Surrogate-model predictions

compound	symmetry	case	functional	remark	result
4H-CSi	-	S-S pair (S_{C}–S_{Si})	surrogate HSE06	-	binding energy (E_F at midgap, positive if bound) 0.26 eV
monoclinic HfO2	-	In-P pair (In_{Hf}–P_{Hf})	surrogate HSE06	shallow levels aren't counted	(2−/0) defect level above the top of the valence band 4.27 eV
hexagonal GaN	-	F-vacancy pair (F_{N}–v_{N})	ML-estimated HSE06	shallow levels aren't counted	(+/3+) defect level above the top of the valence band 1.97 eV
α-Al2O3	R-3c	F-Sn pair (F_{O}–Sn_{Al})	ML-estimated HSE06	-	binding energy (F_{O}′ + Sn_{Al}′ + 2 e⁻ -> (F_{O}–Sn_{Al})′′′′, positive if bound) 2.16 eV